A fitted model's guesses for real and hypothetical materials.

ML-r2SCAN meta-GGA gives Mg3ZnS4 (P-43m) a static dielectric constant of 6.8.